Machine-learning estimates, not calculations

{"compound": "CsCl-type YbPd (110) on top of cubic PdCu3 (100)", "method": "estimated r²SCAN+rVV10", "work of separation [J/m²]": 2.83}
{"compound": "Pm-3m TmTl(110) on Pm-3m ThTe(110)", "method": "estimated r²SCAN+rVV10", "work of separation [J/m²]": 1.91}